Estimated by a model fitted to DFT

P63/mmc Ti2AlC(0001) on P63/mmc Os(0001)
functional: ML-r²SCAN+rVV10
work of interfacial separation: 5.77 J/m^2